# Machine-learning estimates for known or invented materials (not simulated directly)

tetragonal SrCu2Si2(112) slab [I4/mmm, tetragonal] by ML-DFT (r2SCAN) → electron work function 3.80 eV
a-Si0.4B0.37N0.17O0.06 (density 2.638 g/cm³) by ML-DFT (r2SCAN) (remark: a learned potential made the glass) → static dielectric constant 16.9
largely disordered NiSc/ZrO2 interface by ML-DFT (r2SCAN) (remark: a learned potential made the glass) → unrelaxed Wad 4.61 J m⁻²
amorphous Sb14Ga9Te9Se68 by ML-r2SCAN+D3 (remark: a learned potential made the glass) → formation energy per atom (ΔEf) -0.15 eV per atom
amorphous La41Si33Ti26 oxide by ML-r2SCAN+rVV10 (remark: a learned potential made the glass) → formation energy per atom (E_form) -3.44 eV per atom
tetragonal Mg3Ir2Ga9 [I41md, tetragonal] by ML-DFT (r2SCAN) → plasma frequency ωp 3.50 eV
trigonal Hf2SnO6 [P-31m, trigonal] by ML-r2SCAN+rVV10 → modulus of rigidity (G) 108 GPa
Ga0.8Nb0.2O1.7/Ge heterojunction by ML-r2SCAN with hybrid band edges (remark: a learned potential made the glass; this method failed a lab check) → conduction-band offset ΔEc (insulator relative to the semiconductor) 1.08 eV